ML-r2SCAN+rVV10 with HSE06 band edges predicts that monolayer MoS2 on ZrTe2 (remark: this method failed a lab check) has a Schottky barrier to the conduction band of 0.82 eV.

ML-r2SCAN meta-GGA gives KFeGeO4 (P6_3, #173) a CBM effective mass of 20.0 m₀.